Estimated by a model fitted to DFT

Crystal  Functional  Remark  W_sep [J m-2]
In(101)/BeAl2O4(100) interface  surrogate r²SCAN+rVV10  this method failed a lab check: a work of adhesion's change between two substrates  1.1
TiPtGe(110) with a Mo5Si3(110) overlayer  surrogate r²SCAN+rVV10  this method failed a lab check: work of separation  3.8
Ni(111)/Al-terminated Ti2AlN(0001) interface  surrogate r²SCAN+rVV10  this method has passed no lab check, and failed one on pairs that react  4.5
Bi2GeO5(100) with an Yb(100) overlayer  surrogate r²SCAN+rVV10  this method failed a lab check: work of separation  2.6
VP(10-10) with a LiGa(111) overlayer  surrogate r²SCAN+rVV10  -  1.2
CaHBr(001) with an InSb(110) overlayer  surrogate r²SCAN+rVV10  -  0.2
SnS2(0001) with a RhSi(111) overlayer  surrogate r²SCAN+rVV10  this method failed a lab check: work of separation  1.6
R-3m KErTe2(0001) on P21/c Ba2TiO4(001)  surrogate r²SCAN+rVV10  -  0.8
NbGa3(101) with an Ir4Si5(10-1) overlayer  surrogate r²SCAN+rVV10  -  3.1
Sr2Ge(100) with an orthorhombic BiVO4(010) overlayer  surrogate r²SCAN+rVV10  -  1.2
CaHCl(001) with a NiB(110) overlayer  surrogate r²SCAN+rVV10  this method failed a lab check: work of separation  0.6
R-3m PtCoO2(0001) on Fd-3m ZrMo2(111)  surrogate r²SCAN+rVV10  -  7.1
Pm-3m LaB6(111) on Fm-3m Pd(110)  surrogate r²SCAN+rVV10  -  2.9
CuGaSe2(101) with a CuS(0001) overlayer  surrogate r²SCAN+rVV10  this method failed a lab check: work of separation  0.6
Lu2WO6(101) with a ZrSiSe(001) overlayer  surrogate r²SCAN+rVV10  this method failed a lab check: work of separation  0.6
Pnma BaCO3(100) on P63mc BeO(10-10)  surrogate r²SCAN+rVV10  -  1.1